Approximate values: calculated results with some random noise added.

The approximate HSE06 prediction for the transition level above valence band (+2/0) of a complex of a H interstitial and a missing P atom in 3C-GaP (remark: v_P–H_i can rearrange into a lower defect) is about 0.95 eV.
Turning to a complex of a F interstitial and B substituting for Ga in hexagonal GaN (remark: B_Ga–F_i can rearrange into a lower defect), the approximate HSE06 transition level above valence band (0/-1) amounts to about 1.98 eV.
If you need the transition level above valence band (0/-1) for Mo on W's site next to P on Se's site in 2H-WSe2 (P63/mmc), approximate HSE06 gives about 0.88 eV.
Note that the approximate PBE0 transition level above valence band (-3/-6) for a complex of W substituting for Hf and Si substituting for Hf in ordered Hf₀.₅Zr₀.₅O₂ (Pc, long-range-ordered alloy) (remark: some electrons of Si_Hf–W_Hf(-3) may be the host's own; some electrons of Si_Hf–W_Hf(-6) may be the host's own; Si_Hf–W_Hf(-6) may not be converged; the host may rearrange around Si_Hf–W_Hf(-6)) is about 5.92 eV.
